Machine-learning estimates, not calculations

Task: estimate the ML-r²SCAN+rVV10 result for the Pm-3m SrTl(110)/P-3m1 Sc2C(0001) interface.
Answer: work of interfacial separation 1.75 J/m^2

Q: What does ML-r²SCAN+rVV10 give for the I4_1md TaAs(101)/Cmcm CaPtO3(001) interface (remark: this method failed a lab check: work of separation)?
A: The work of interfacial separation is 1.6 J/m^2.

Task: estimate the ML-r²SCAN+rVV10 result for the Pmn2_1 AgCd2GaS4(100)/Pmn2_1 Ag3PS4(100) interface.
Answer: work of interfacial separation 0.67 J/m^2

Task: estimate the ML-r²SCAN+rVV10 result for Immm K2PtS2(001) on P63/mmc MoTe2(0001).
Answer: work of interfacial separation 0.29 J/m^2

Task: estimate the ML-r²SCAN+rVV10 result for the P6_3/mmc AuSn(10-10)/P4_2/mnm IrO2(110) interface.
Answer: work of interfacial separation 1.63 J/m^2

Task: estimate the ML-r²SCAN+rVV10 result for Fddd RuAl2(001) on Pnma SnS(100).
Answer: work of interfacial separation 1.07 J/m^2

Task: estimate the ML-r²SCAN+rVV10 result for the Fm-3m Al(111)/I4/mmm Ba2PbO4(112) interface (remark: this method failed a lab check: work of separation).
Answer: work of interfacial separation 2.7 J/m^2

Q: What does ML-r²SCAN+rVV10 give for P4/mmm CoPt(100) on P63/mcm Ti5Si3(0001)?
A: The work of interfacial separation is 4.86 J/m^2.

Q: What does ML-r²SCAN+rVV10 give for the I4/mcm Cr5B3(112)/Pnma ZrPtGe(100) interface?
A: The work of interfacial separation is 4.62 J/m^2.

Q: What does ML-r²SCAN+rVV10 give for the Mo-terminated SrMoO3(001)–Ce(111) interface (remark: this method has passed no lab check, and failed one on pairs that react)?
A: The work of separation (WoS) is 2.9 J/m^2.

Task: estimate the ML-r²SCAN+rVV10 result for the R-3m Bi(0001)/P-3m1 SrMg2Sb2(0001) interface (remark: this method failed a lab check: work of separation).
Answer: work of interfacial separation 0.58 J/m^2

Q: What does ML-r²SCAN+rVV10 give for the Pm-3m LuPd(100)/I4/mmm Ba2ZnN2(101) interface (remark: this method failed a lab check: work of separation)?
A: The work of interfacial separation is 0.94 J/m^2.